Machine-learning estimates, not calculations

{"formula": "hafnium zirconium oxide HfZrO4", "sg": "#7", "case": "P replacing Zr neighboring W replacing Hf (P_Zr–W_Hf), long-range-ordered alloy", "xc": "ML-predicted HSE06", "remark": "shallow levels aren't counted", "ε(-/2-) − Ev [eV]": 4.77}
{"formula": "InGaZnO4", "sg": "P2/m", "case": "Ba on Zn's site next to Sn on Ga's site, an ordered alloy", "xc": "ML-estimated HSE06", "remark": "shallow levels aren't counted", "ε(2+/+) − Ev [eV]": 0.24}